These notes report only estimates from a machine-learned model of what the named methods would give, not calculations or measurements. Some random noise has been added.

For the binding energy of the complex for neutral pair from neutral constituents (energy cost of separating the pair) of a Bi-on-Zn substitution adjacent to a B-on-Zn substitution in zinc telluride, ML-estimated HSE06 yields about 0.47 eV.
The short answer is that the ML-estimated HSE06 binding energy of the complex (neutral pair from neutral constituents, positive = bound) for Zr on the Ce site next to Ta on the Ce site in ceria (CeO₂) (Fm3̄m, #225) is 0.51 eV.
This section concerns the sulfur-cadmium pair (S(N)–Cd(B)) in hexagonal boron nitride, whose binding energy (positive if they attract) (between neutral defects) in ML-estimated HSE06 is 6.2 eV.
Evaluating the binding energy of the complex (neutral pair from neutral constituents, positive = bound) for a complex of the hydrogen interstitial and cadmium replacing gallium (Hᵢ–Cd_Ga) in alpha-GaN with ML-estimated HSE06 gives 3.8 eV.
ML-estimated HSE06 binding energy (positive if they attract) (between neutral defects) for the complex formed by a Ca-on-In substitution and a S-on-P substitution in ZB InP: 1.95 eV.
For the E_b (positive = bound) for neutral defects of a nearest-neighbor Te_O–H_O pair in monoclinic InGaZnO4 (indium gallium zinc oxide) (P2/m, an ordered alloy), ML-estimated HSE06 yields 0.26 eV.
Entry for the first-neighbour pair formed by the lithium adatom and sulfur occupying one Se site in MoSe₂ monolayer: ML-estimated HSE06 defect-pair binding energy (all species neutral, positive for attraction) = about 0.52 eV.
ML-estimated HSE06 | a pair made of Ag at the Mg position and an interstitial Cl atom in MgO | binding energy (neutral pair from neutral constituents, positive means attraction) | 0.58 eV
